Output of a DFT surrogate for real and hypothetical materials:

- IrSF (space group P3m1, trigonal): ML-r2SCAN and r2SCAN+rVV10 ionic part of the relative permittivity 4.49
- Mg$_{2}$Ge$_{2}$AsP$_{3}$ (space group C2, monoclinic): ML-r2SCAN and r2SCAN+rVV10 ionic part of the relative permittivity 2.05
- Ca$_{2}$Al$_{2}$Se$_{2}$S$_{3}$ (space group P-3m1, trigonal): ML-r2SCAN and r2SCAN+rVV10 ionic part of the relative permittivity 3.51
- C$_{2}$H$_{10}$F$_{10}$Br$_{2}$Tc$_{2}$ (space group R3, rhombohedral): ML-r2SCAN+rVV10 and HSE06 ionic part of the relative permittivity 1.82
- MgVSe2 (space group R-3m): ML-PBEsol+U ionic part of the relative permittivity 5.8
- Ca$_{2}$NiF$_{6}$ (space group P4$_{2}$/mnm, tetragonal): ML-r2SCAN+U and HSE06 ionic part of the relative permittivity 3.70
- ordered Mg$_{0.6}$Hg$_{0.4}$Se (space group C2, monoclinic): ML-r2SCAN+U and PBEsol+U ionic part of the relative permittivity 5.1
- PbSO$_{4}$ (space group P-1, triclinic): ML-r2SCAN and r2SCAN+rVV10 ionic part of the relative permittivity 19.4
- Tm2ZnSe4 (space group Pnma): ML-r2SCAN ionic part of the relative permittivity 7.1
- LaAl(InO$_{3}$)$_{2}$ (space group R-3, rhombohedral): ML-r2SCAN ionic part of the relative permittivity 14.3
- CaGeAlS$_{4}$ (space group P1, triclinic): ML-r2SCAN ionic part of the relative permittivity 6.4
- Mg$_{2}$HfO$_{4}$ (space group Pbam, orthorhombic): ML-r2SCAN ionic part of the relative permittivity 15.9
- ZnMnTeO$_{6}$ (space group P312, trigonal): ML-r2SCAN+U and HSE06 ionic part of the relative permittivity 8.8
- SrZnAs$_{2}$O$_{7}$ (space group P2$_{1}$/c, monoclinic): ML-r2SCAN and HSE06 ionic part of the relative permittivity 5.2
- Ba$_{3}$Sb$_{2}$Te$_{2}$S$_{4}$ (space group Pc, monoclinic): ML-r2SCAN and r2SCAN+rVV10 ionic part of the relative permittivity 12.6
- Sn$_{7}$PuO$_{16}$ (space group P1, triclinic): ML-r2SCAN ionic part of the relative permittivity 9.2
- Ba$_{2}$Np$_{3}$H$_{15}$Se$_{4}$N$_{3}$F$_{17}$ (space group R-3, rhombohedral): ML-r2SCAN+rVV10 and HSE06 ionic part of the relative permittivity 5.6
- ordered Mg$_{0.5}$Hg$_{0.5}$S (space group I-42d, tetragonal): ML-r2SCAN and r2SCAN+rVV10 ionic part of the relative permittivity 5.9
- MnAlSi (space group P3$_{2}$12, trigonal): ML-r2SCAN ionic part of the relative permittivity 23.7
- CaHf4O9 (space group I-4): ML-r2SCAN ionic part of the relative permittivity 29.3
- Mg$_{2}$SiNi$_{2}$B$_{2}$O$_{9}$ (space group P2$_{1}$/c, monoclinic): ML-PBEsol+U ionic part of the relative permittivity 4.6
- LaScSi2O7 (space group C2/m): ML-r2SCAN ionic part of the relative permittivity 8.3
- Sr$_{2}$MgCrN$_{4}$ (space group Pmmn, orthorhombic): ML-r2SCAN ionic part of the relative permittivity 9.6
- Hg$_{3}$AsO$_{4}$Br (space group P6$_{3}$mc, hexagonal): ML-r2SCAN ionic part of the relative permittivity 8.6